Estimates for ideal, clean interfaces

AlTi4N3(0001) (P63/mmc)/PaAs(100) (Fm-3m) by surrogate r2SCAN+rVV10 -> ideal work of separation (W_sep) 3.21 J/m2
Ti2GaC(0001) (P63/mmc)/TaN(100) (Fm-3m) by surrogate r2SCAN+rVV10 -> ideal work of separation (W_sep) 3.79 J/m2